Surrogate-model predictions for real and hypothetical materials

Calculations on ZrBe<sub>2</sub> [Fd-3m, cubic] with ML-r²SCAN yield an elastic constant C<sub>12</sub> of 54 GPa.